Approximate values from a learned model for materials that may not exist

| formula | symmetry | system | theory | formation energy [eV] |
|---|---|---|---|---|
| K2GeTe5 | I4/mcm | neutral Te vacancy, Te-rich | ML-r2SCAN meta-GGA | 0.59 |
| Lu<sub>2</sub>ZnNiO<sub>6</sub> | P2<sub>1</sub>/c | neutral point defect V<sub>O</sub>, μ_O at the O-rich limit | ML-r2SCAN+U | 2.32 |